# Values estimated by a neural network for real and hypothetical materials (not calculations)

formula; space group; system; functional; remark; result
ZrCr7(021); C2/m, No. 12; -; ML-r²SCAN; -; work function 3.73 eV
Al0.0625In0.9375As/InP0.3125As0.6875, (001) orientation, at the in-plane lattice constant of In0.625Ga0.375P; -; -; ML-HSE06 + SOC; this method failed a lab check; hole barrier from the first layer into the second 0.12 eV
Tl2HfSe3; P21/m; Sb on Tl's site; ML-r2SCAN+rVV10 with HSE06 band edges; further charges may be stable; transition level above valence band (+1/0) 0.63 eV
Cu3Au-type MgPt3; -; -; ML-GGA-PBEsol; -; resistivity at 300 K 13.6 μΩ cm
Cs4Dy3BiSe2S6; R-3m, No. 166; Y on the Bi site, under the most favorable growth conditions for the defect; ML-r2SCAN with HSE06 band edges; further charges may be stable; formation energy with Fermi level in mid gap -0.09 eV
Fd-3m YRh2(110) on a P-62m SrAs(10-10) substrate; -; -; ML-r2SCAN+rVV10 with HSE06 band edges; this method failed a lab check; electron barrier 0.03 eV
CaAu2F8; I422; -; ML-r2SCAN, quasi-harmonic to first order; -; mean linear thermal expansion at 300 K by r2SCAN 21.0 10⁻⁶/K
Np(Bi2S6)2; I4_1/a, No. 88; -; ML-HSE; -; predicted band gap 1.59 eV
K2Ra2BaO4; R-3m, No. 166; vacancy-mediated K self-diffusion, ion charge: 2, path: the easiest; ML-HSE06 on a learned potential's paths; -; migration barrier 0.53 eV
body-centered cubic tungsten; -; dilute Si impurity; ML-r²SCAN; -; heat of solution from its element 0.53 eV
a-Te29Si12S59; -; -; ML-r2SCAN with HSE06's shift; "a learned potential made the glass; this method failed a lab check"; predicted Tauc gap 1.05 eV
F-43m TiCoSb(100) on Fm-3m MgO(100); -; -; ML-r2SCAN+rVV10 with HSE06 band edges; -; valence offset (film less substrate) 2.58 eV
In4SiTe4SeS; Amm2, No. 38; -; ML-r2SCAN+rVV10; -; predicted band gap 0.69 eV
Y6Cu2Al; Immm, No. 71; -; ML-r²SCAN; -; plasma frequency 1.54 eV
a-Si4As4Te92; -; -; ML-r2SCAN+D3; a learned potential made the glass; formation energy 0.11 eV/atom
CaPbZnWO6; Pc; -; ML-r2SCAN+rVV10; -; predicted band gap 2.91 eV